Estimated by a model fitted to DFT

* CuAu (101) bonded to ReO3 (110) (rhenium trioxide type): surrogate r²SCAN+rVV10 (remark: this method has passed no lab check, and failed one on pairs that react) W_sep 0.6 J/m²
* R-3 CaSnO3 (0001)/Fddd RuGa2 (001) interface: surrogate r²SCAN+rVV10 W_sep 0.7 J/m²
* P6/mmm LaCu2 (0001)/Pm-3m Fe4N (110) interface: surrogate r²SCAN+rVV10 W_sep 3.2 J/m²
* R-3m B6As (01-12)/Pmc2_1 AlGaN2 (110) [wurtzite (10-10)] interface: surrogate r²SCAN+rVV10 W_sep 2.9 J/m²